Estimated by a model fitted to DFT

1. cubic BaMoO₃(110) on a rutile CoF₂(100) substrate: ML-estimated r2SCAN+rVV10 (remark: this method failed a lab check: work of separation) work of separation 1.9 J/m²